Formula & Space group & Functional & Result \\
\hline
trigonal MnBaP2S8 & P-3 & ML-HSE06, on the structure from r2SCAN+rVV10 & electronic permittivity in HSE06 9.7 \\
tetragonal Rb4OCl2 & I4/mmm & ML-r2SCAN meta-GGA & electronic permittivity by r2SCAN 2.51 \\
triclinic CdZn4Ge2B6O18 & P-1 & ML-r2SCAN meta-GGA & electronic permittivity by r2SCAN 3.33 \\
monoclinic Ir3YO6 & P2_1/m & ML-r2SCANh & electronic permittivity 7.24 \\
rhombohedral RbICl2 & R-3m & ML-r2SCAN and r2SCAN+rVV10 & electronic permittivity 3.22 \\
Ga4SnAs2Se & I-42m & ML-r2SCAN meta-GGA & electronic permittivity by r2SCAN 13.3 \\
orthorhombic Ga2Ca2O5 & Ima2 & ML-r2SCAN meta-GGA & electronic permittivity by r2SCAN 3.61 \\
Dy2TeO6 & Cmce & ML-HSE06, on the structure from r2SCANh & electronic permittivity in HSE06 3.72 \\
orthorhombic Ti3Ge7O20 & Cmmm & ML-r2SCAN meta-GGA & electronic permittivity 4.86 \\
triclinic Hf32O15N32 & P1 & ML-r2SCAN meta-GGA & electronic permittivity by r2SCAN 6.79 \\
C3H7ClFN & P21/c & ML-r2SCAN meta-GGA & electronic permittivity 2.45 \\
monoclinic CuK2HCl6 & P2_1/c & ML-r2SCAN and r2SCAN+rVV10 & electronic permittivity 3.88 \\
Mg3SnP2Se2 & P2/m & ML-r2SCAN meta-GGA & electronic permittivity by r2SCAN 7.54 \\
monoclinic CuNa3O2 & P2_1/c & ML-r2SCAN meta-GGA & electronic permittivity 3.28 \\
tetragonal Ca2Sr2As2O & I4/mmm & ML-r2SCAN meta-GGA & electronic permittivity 6.77 \\
monoclinic Mo2AuKO8 & C2/c & ML-r2SCAN and HSE06 & electronic permittivity 3.76 \\
rhombohedral Zn5Ca3Se8 & R-3m & ML-r2SCAN meta-GGA & electronic permittivity by r2SCAN 6.87 \\
trigonal ScTb5RbCsP2S14 & P312 & ML-r2SCAN meta-GGA & electronic permittivity by r2SCAN 4.67 \\
Co3LuO6 & Cmmm & ML-r2SCAN and HSE06 & electronic permittivity 6.09 \\
Na3FeAg5PS7 & Cmc21 & ML-r2SCAN meta-GGA & electronic permittivity by r2SCAN 6.95 \\
tetragonal TaHfO4 & I4_1md & ML-HSE06 hybrid DFT & electronic permittivity 5.24 \\
tetragonal ThCuLa2O6 & P4/mmm & ML-r2SCANh & electronic permittivity 4.96 \\
rhombohedral TbRbO2 & R-3m & ML-r2SCAN and r2SCAN+rVV10 & electronic permittivity 3.50 \\
LaMgGe2SeO6 & R3 & ML-HSE06 hybrid DFT & electronic permittivity 3.62 \\